Predictions of a model fitted to DFT for materials that may not exist

We ran ML-r²SCAN+rVV10 with HSE06 band edges on a film of Fm3̄m Ag (111) on Fm3̄m RbBr (100) (remark: this method failed a lab check) and found that its n-type SBH is 2.13 eV.
When Fd3̄m YPt₂ (111) grown on C2/m Ni₃Sn₄ (100) is calculated with ML-r²SCAN+rVV10 (remark: this method failed a lab check), the work of separation per unit area is 3.20 J/m^2.
We ran ML-DFT-r2SCAN on Cu₂RhAl₃ (space group Cmmm) and found that its plasma energy ħω_p is 5.85 eV.
We ran ML-r²SCAN+rVV10 with HSE06 band edges on Fm-3m Pt(110) on I41/a SrMoO4(001) (remark: this method failed a lab check) and found that its n-type SBH is 1.31 eV.
We ran ML-DFT-r2SCAN on a neutral C vacancy in Ti₅ZnC₆ (space group C2/m) (C-rich) and found that its formation energy E_f is -0.40 eV.
We ran ML-r²SCAN+rVV10 on melt-quenched amorphous Ge₇Sb₁₉Te₆₈Se₆ (at.%) (remark: a learned potential made the glass) and found that its Young modulus is 20.6 GPa.
When ReZr₇S₁₆ (space group P6̄m2) is calculated with ML-DFT-r2SCAN, the bulk modulus is 31.5 GPa.
We ran ML-DFT-r2SCAN on Pd in dilute solid solution in Rh and found that its solution enthalpy referenced to the pure solute element is 0.32 eV.
We ran ML-r²SCAN+rVV10 on P3̄m1 MgCl₂ (0001) grown on R3̄ MnTiO₃ (011̄2) (remark: this method failed a lab check) and found that its work of separation per unit area is 0.30 J/m^2.
We ran ML-r²SCAN with HSE06's shift on melt-quenched amorphous Al₁₀Te₁₄Se₇₆ (at.%) (remark: a learned potential made the glass; this method failed a lab check) and found that its estimated Tauc gap is 1.09 eV.
When the Ta₂Se–ML Bi₂Se₃ interface is calculated with ML-r²SCAN+rVV10, the rigid work of separation is 0.33 J/m^2.
When AgBSe₂ (space group P2₁) is calculated with ML-r²SCAN+rVV10, the estimated bandgap is 1.26 eV.
When a film of crystalline Cd on amorphous Al₂O₃, with 2 O/nm² at the interface is calculated with ML-DFT-r2SCAN (remark: a learned potential made the glass; this method failed a lab check), the effective workfunction Φ_eff is 4.91 eV.
When the Td-MoTe₂–ML Sb₂Te₃ interface is calculated with ML-r²SCAN+rVV10 with HSE06 band edges (remark: this method failed a lab check), the n-type SBH is 0.32 eV.
We ran ML-DFT-r2SCAN on a (011) slab of BeCd₁₅Te₈S₈ (space group C2) and found that its γ_surf is 0.33 J/m^2.
We ran ML-DFT-r2SCAN on melt-quenched amorphous (ZnO)₀.₆₂₂(SnO₂)₀.₃₅₇(P₂O₅)₀.₀₂ (remark: a learned potential made the glass) and found that its εs is 13.9.
We ran ML-r²SCAN+rVV10 on P6₃/mmc Mg (0001) grown on I4̄2d CaGeN₂ (100) (remark: this method failed a lab check) and found that its work of separation per unit area is 2.04 J/m^2.
We ran ML-r²SCAN+rVV10 with HSE06 band edges on the Td-WTe₂–ML MoSi₂N₄ interface (remark: this method failed a lab check) and found that its n-type SBH is 0.95 eV.
We ran ML-DFT-HSE06 on V₂TiO₇ (space group C2) and found that its estimated bandgap is 3.37 eV.
When In0.6875Al0.0625Ga0.25As/Al0.625Ga0.375As on GaAs(001) is calculated with ML-HSE06 with spin–orbit coupling (remark: this method failed a lab check), the conduction band offset ΔEc (positive if lower in the first layer) is 0.77 eV.
We ran ML-r²SCAN+rVV10 on F4̄3m YPtSb (110) grown on F4̄3m InP (110), lattice match 2 (remark: this method failed a lab check) and found that its work of separation per unit area is 1.35 J/m^2.
We ran ML-DD-RSH-CAM on an O antisite on the S site in Hf₂SrBa₃SO₁₁ (space group Cmc2₁) (remark: further charges may be stable) and found that its ε(0/-1) − Ev is 2.98 eV.
When Ga₃AuCo₂ (space group P4/mmm) is calculated with ML-DFT-r2SCAN, the formation enthalpy is -0.11 eV/atom.
When MnSrCaO₃ (space group C2/m) is calculated with ML-DFT-r2SCAN, the effective mass of electrons is 0.57 mₑ.